Estimates, from a fitted model

At 300 K, LiKTeH<sub>6</sub>O<sub>6</sub> has an ML-estimated volume per atom V₀ of 10.7 Å³.
At 300 K, tetragonal Sr<sub>2</sub>CuTe<sub>0.16</sub>W<sub>0.84</sub>O<sub>6</sub> (I4/m) has an ML-estimated Debye temperature of 381 K.
At 300 K, the tantalum tin carbide Ta<sub>2</sub>SnC has an ML-estimated Young's modulus of 218 GPa.
At 300 K, AlAsS has an ML-estimated bulk modulus B of 109 GPa.
At 300 K, the cerium tin telluride CeSnTe<sub>4</sub> has an ML-estimated formation enthalpy per atom of -0.77 eV per atom.
At 300 K, CePd2Bi2 has an ML-estimated bulk modulus B of 66 GPa.
At 300 K, Sr2La2MnW2O12 (R-3m) has an ML-estimated bulk modulus B of 206 GPa.
At 300 K, S<sub>0.9</sub>Se<sub>0.1</sub>C<sub>2</sub> has an ML-estimated band-gap energy of 3.1 eV.
At 300 K, NbZnReO7 has an ML-estimated formation enthalpy per atom of -2.0 eV per atom.
At 300 K, MgSb<sub>2</sub>Se<sub>4</sub> has an ML-estimated bulk modulus B of 33.9 GPa.
At 300 K, K<sub>2</sub>CaP<sub>4</sub>O<sub>12</sub> has an ML-estimated formation enthalpy per atom of -2.6 eV per atom.
At 300 K, KPdI<sub>3</sub>O<sub>9</sub> has an ML-estimated volume per atom V₀ of 18.3 Å³.
At 300 K, TiSr1.98Ba0.02O4 has an ML-estimated bulk modulus B of 130 GPa.
At 300 K, YPt4 has an ML-estimated formation enthalpy per atom of -0.63 eV per atom.
At 300 K, Ba<sub>2</sub>HoCaP<sub>2</sub>As has an ML-estimated formation enthalpy per atom of -1.4 eV per atom.
At 300 K, Na<sub>3</sub>EuSi<sub>3</sub>O<sub>9</sub> has an ML-estimated refractive index n of 1.6.